Q: What does ML-DD-RSH-CAM give for Ba incorporated on the S sublattice (Ba(S)) in lithium hexathiohypodiphosphate (No. 164) (remark: further charges may be stable)?
A: The (0/−) level relative to the valence band maximum is 3.37 eV.

Task: estimate the ML-r²SCAN+rVV10 with HSE06 band edges result for N incorporated on the Se sublattice (N(Se)) in CsGaSe2 (No. 122) (remark: further charges may be stable).
Answer: (0/−) level relative to the valence band maximum 0.97 eV

Task: estimate the ML-HSE06 result for N incorporated on the O sublattice (N(O)) in ordered Sr0.5Ca0.5O (No. 141) (remark: further charges may be stable).
Answer: (0/−) level relative to the valence band maximum 2.55 eV

Q: What does ML-r²SCAN with HSE06 band edges give for Fe incorporated on the Hf sublattice (Fe(Hf)) in Mg6HfO8 (No. 225) (remark: further charges may be stable)?
A: The (0/−) level relative to the valence band maximum is 2.57 eV.

Task: estimate the ML-HSE06 result for Bi on Te's site in Al2SiTe (I-42d) (remark: further charges may be stable).
Answer: (0/−) level relative to the valence band maximum 0.24 eV

Task: estimate the ML-HSE06 result for a N interstitial (N(i)) in LiTi2N3 (No. 15) (remark: further charges may be stable).
Answer: (0/−) level relative to the valence band maximum 1.02 eV

Q: What does ML-r²SCAN with HSE06 band edges give for O incorporated on the F sublattice (O(F)) in strontium magnesium fluoride (No. 36) (remark: further charges may be stable)?
A: The (0/−) level relative to the valence band maximum is 4.33 eV.

Task: estimate the ML-r²SCAN+rVV10 with HSE06 band edges result for N incorporated on the Te sublattice (N(Te)) in Mg2HgTe3 (No. 43) (remark: further charges may be stable).
Answer: (0/−) level relative to the valence band maximum 0.20 eV

Task: estimate the ML-r²SCAN+rVV10 with HSE06 band edges result for Zr on Bi's site in Bi2MgSe4 (R-3m) (remark: further charges may be stable).
Answer: (0/−) level relative to the valence band maximum 1.25 eV

Q: What does ML-HSE06 give for a vacancy on the O sublattice (V(O)) in aluminium arsenate (No. 15) (remark: further charges may be stable)?
A: The (0/−) level relative to the valence band maximum is 5.29 eV.

Q: What does ML-HSE06 give for Y incorporated on the In sublattice (Y(In)) in AgZn2InTe4 (No. 121) (remark: further charges may be stable)?
A: The (0/−) level relative to the valence band maximum is 1.74 eV.

Q: What does ML-r²SCAN with HSE06 band edges give for Hf incorporated on the La sublattice (Hf(La)) in lanthanum aluminum oxide (No. 167) (remark: further charges may be stable)?
A: The (0/−) level relative to the valence band maximum is 5.31 eV.